Machine-learning estimates, not calculations

TaB2(0001) grown on Sc5Si3(0001) was studied in surrogate r2SCAN+rVV10, where its work of interfacial separation equals 4.23 J m⁻².
Hf2Ge(211) grown on TaN(10-11) [P-6m2] was studied in surrogate r2SCAN+rVV10, where its work of interfacial separation equals 3.69 J m⁻².
Within surrogate r2SCAN+rVV10, the Au(111)/calcium hexaboride-structured YB6(111) interface (remark: this method has passed no lab check, and failed one on pairs that react) is found to have a work of separation (WoS) of 1.53 J m⁻².
Within surrogate r2SCAN+rVV10, P4/mmm MnAl(201) on Im-3m Li(110) is found to have a work of interfacial separation of 1.89 J m⁻².
Hf2Si(101) grown on Rb2O(111) was studied in surrogate r2SCAN+rVV10 (remark: this method failed a lab check: work of separation), where its work of interfacial separation equals 1.45 J m⁻².
Within surrogate r2SCAN+rVV10, Cr5B3(101) grown on YMg(110) is found to have a work of interfacial separation of 3.76 J m⁻².
I-42d AgAlS2(103) on Ibam SiSe2(100) was studied in surrogate r2SCAN+rVV10, where its work of interfacial separation equals 0.27 J m⁻².
Within surrogate r2SCAN+rVV10, Fm-3m Au(110) on P-3m1 SrMg2Bi2(0001) (remark: this method failed a lab check: work of separation) is found to have a work of interfacial separation of 1.87 J m⁻².
Within surrogate r2SCAN+rVV10, AuI(001) grown on Na2Te(110) is found to have a work of interfacial separation of 0.21 J m⁻².
the Ga(010)/HfO2(210) (polar orthorhombic hafnia type) interface was studied in surrogate r2SCAN+rVV10 (remark: this method failed a lab check: a work of adhesion's change between two substrates), where its work of separation (WoS) equals 0.93 J m⁻².
Within surrogate r2SCAN+rVV10, RhTe(10-10) grown on RbErS2(10-14) (remark: this method failed a lab check: work of separation) is found to have a work of interfacial separation of 0.4 J m⁻².
Within surrogate r2SCAN+rVV10, CoGe(100) grown on ferroelectric orthorhombic ZrO2(110) (remark: this method failed a lab check: work of separation) is found to have a work of interfacial separation of 1.75 J m⁻².
LaCuO3(01-12) grown on CaMnO3(010) was studied in surrogate r2SCAN+rVV10 (remark: this method failed a lab check: work of separation), where its work of interfacial separation equals 3.74 J m⁻².
BaAg5(0001) grown on Co2AlSi2(0001) was studied in surrogate r2SCAN+rVV10, where its work of interfacial separation equals 2 J m⁻².
Within surrogate r2SCAN+rVV10, Sm(0001) grown on Y5Ge3(10-10) is found to have a work of interfacial separation of 2.27 J m⁻².
R-3c Ni3C(01-12) on P213 RuGe(110) was studied in surrogate r2SCAN+rVV10 (remark: this method failed a lab check: work of separation), where its work of interfacial separation equals 3.51 J m⁻².
TiSi(001) grown on RbTbS2(10-14) was studied in surrogate r2SCAN+rVV10 (remark: this method failed a lab check: work of separation), where its work of interfacial separation equals 0.81 J m⁻².
the Mg(0001)/BaO-ended cubic perovskite-structured BaZrO3(001) interface was studied in surrogate r2SCAN+rVV10 (remark: this method failed a lab check: a work of adhesion's change between two substrates), where its work of separation (WoS) equals 0.6 J m⁻².
Within surrogate r2SCAN+rVV10, WSi2(101) grown on FeSi(110) (remark: this method failed a lab check: work of separation) is found to have a work of interfacial separation of 3.92 J m⁻².
Within surrogate r2SCAN+rVV10, Immm Ti3B4(001) on Pm-3m MgPd(110) is found to have a work of interfacial separation of 2.58 J m⁻².
TiRe(110) grown on AlB2(10-12) was studied in surrogate r2SCAN+rVV10, where its work of interfacial separation equals 4.61 J m⁻².
Within surrogate r2SCAN+rVV10, GdTaO4(010) grown on RbAgO(110) is found to have a work of interfacial separation of 0.63 J m⁻².
Within surrogate r2SCAN+rVV10, VB(010) grown on YAg(100) is found to have a work of interfacial separation of 3.21 J m⁻².
Within surrogate r2SCAN+rVV10, CoAl(110) on Ta-ended Ta2N(0001) (ε-Fe2N structure) (remark: this method has passed no lab check, and failed one on pairs that react) is found to have a work of separation (WoS) of 5.04 J m⁻².
Within surrogate r2SCAN+rVV10, the Mg(0001)/ζ-Fe2N-structured V2C(110) interface (remark: this method has passed no lab check, and failed one on pairs that react) is found to have a work of separation (WoS) of 2.41 J m⁻².
NiPS3(001) grown on Ba5Nb4O15(0001) was studied in surrogate r2SCAN+rVV10, where its work of interfacial separation equals 0.46 J m⁻².
Hf3Te2(001) grown on PtS(110) was studied in surrogate r2SCAN+rVV10 (remark: this method failed a lab check: work of separation), where its work of interfacial separation equals 0.64 J m⁻².
Within surrogate r2SCAN+rVV10, Nb3Te4(10-10) grown on SrGa4(103) is found to have a work of interfacial separation of 1.11 J m⁻².
I4/mmm TaNi2(001) on P4mm BaTiO3(100) was studied in surrogate r2SCAN+rVV10 (remark: this method failed a lab check: work of separation), where its work of interfacial separation equals 2.24 J m⁻².
Ti(10-10) grown on PtSe2(0001) was studied in surrogate r2SCAN+rVV10, where its work of interfacial separation equals 2.95 J m⁻².
Within surrogate r2SCAN+rVV10, the CoAl(110)/rock salt-structured ZrC(110) interface (remark: this method has passed no lab check, and failed one on pairs that react) is found to have a work of separation (WoS) of 3.79 J m⁻².
V2C(110) grown on cubic HfO2(110) was studied in surrogate r2SCAN+rVV10 (remark: this method failed a lab check: work of separation), where its work of interfacial separation equals 3.47 J m⁻².